Q: What does ML-r2SCAN with hybrid band edges give for InTaO4/4H-SiC (remark: a learned potential made the glass; this method failed a lab check)?
A: The conduction band discontinuity ΔE_c (positive if higher in InTaO4) is -0.61 eV.

Q: What does ML-r2SCAN give for MgSnAs2(110) surface (I-42d, tetragonal)?
A: The ionization energy is 5.45 eV.

Q: What does ML-r2SCAN with HSE06 band edges give for Mg on Gd's site in Gd3AlO6 (Cmc21) (in the growth that favours it most) (remark: further charges may be stable)?
A: The midgap formation energy is 0.20 eV.

Task: estimate the ML-r2SCAN result for GdFe2GeC (Cmcm).
Answer: bulk elastic modulus 133 GPa

Task: estimate the ML-r2SCAN result for La6ScRh2P9(130) surface (Immm, orthorhombic).
Answer: E_vac − E_F 3.63 eV

Task: estimate the ML-r2SCAN+rVV10 result for a two-layer Zr2PTe2 slab (remark: this method failed a lab check).
Answer: work of separation 0.361 J/m^2

Q: What does ML-r2SCAN give for non-crystalline Se74Sb12P9Ge5 (remark: a learned potential made the glass)?
A: The zero-frequency dielectric constant is 13.5.

Q: What does ML-r2SCAN give for a crystalline Ta3HfC4 electrode on HfSiO4, with 2 O/nm² at the interface (remark: a learned potential made the glass; this method failed a lab check)?
A: The eWF is 5.11 eV.

Q: What does ML-r2SCAN give for Hf2Zr2SiB7 (Pbam, orthorhombic)?
A: The estimated energy band gap is 0.00 eV.

Task: estimate the ML-r2SCAN result for Mg6PdSn (P4/mmm, tetragonal).
Answer: bare plasma frequency ω_pl 5.99 eV

Q: What does ML-r2SCAN give for the (110) surface of LuOF (I4/mmm)?
A: The specific surface energy is 0.93 J/m^2.

Q: What does ML-r2SCAN give for Pt13Cu19(111) surface (Fm-3m, cubic)?
A: The E_vac − E_F is 5.13 eV.

Q: What does ML-r2SCAN give for Sr2RuGa(10-17) surface (R3m, rhombohedral)?
A: The E_vac − E_F is 2.66 eV.

Task: estimate the ML-r2SCAN result for Li7Zn6Ga3W6O32(031) surface (Imm2, orthorhombic) (from the bulk band edges).
Answer: ionization energy 7.14 eV

Task: estimate the ML-r2SCAN result for NdZnPO (R-3m, rhombohedral).
Answer: average electron effective mass 0.69 mₑ

Q: What does ML-r2SCAN+rVV10 give for amorphous La59Hf34Pb3Te4 oxide (remark: a learned potential made the glass)?
A: The mass density (ρ) is 7.27 g/cm3.

Task: estimate the ML-r2SCAN result for ScAgSb2(112) surface (P4/nmm, tetragonal).
Answer: E_vac − E_F 4.49 eV

Task: estimate the ML model of the study of a defect (r2SCAN, against HSE06's band edges) result for Er on Ga's site in GaAl3N4 (Pm) (remark: further charges may be stable).
Answer: defect formation energy E_f (E_F at midgap, most favorable chemical potentials) 1.84 eV

Task: estimate the ML model of a learned potential result for non-crystalline Ge10Se90.
Answer: mass density (ρ) 4.02 g/cm3

Q: What does ML-r2SCAN give for non-crystalline In2O3-SnO2-Ga2O3 (36.3 mol% In2O3 and 11.9 mol% Ga2O3, balance SnO2) (remark: a learned potential made the glass)?
A: The zero-frequency dielectric constant is 15.1.

Task: estimate the ML-r2SCAN+rVV10 with HSE06 band edges result for Au(001)/Na2O(110).
Answer: n-type SBH 1.60 eV

Task: estimate the ML-r2SCAN with HSE06 band edges result for Au2Pb in contact with GaAs(110) (remark: this method failed a lab check).
Answer: n-type SBH 0.83 eV

Task: estimate the ML model of the study of adsorption in HSE06+D4 (starting from r2SCAN's structures) result for Cu4AgIn5(11-20) surface (P-3m1, trigonal).
Answer: energy of adsorption of chlorine from D4-corrected HSE06 -1.06 eV

Q: What does ML-r2SCAN+rVV10 give for a Ru(11-20) contact to ML MoSSe (S side down)?
A: The work of separation without relaxation is 2.34 J/m^2.